Estimated by a model fitted to DFT

Q: What does estimated r²SCAN+rVV10 give for Nb2Se9 (001) on a KHoS2 (10-14) substrate?
A: The work of separation is 0.38 J/m².

Task: estimate the estimated r²SCAN+rVV10 result for I4/mmm SrGa4(101) on R-3m Bi2Te3(0001) (remark: this method failed a lab check: work of separation).
Answer: work of separation 0.77 J/m²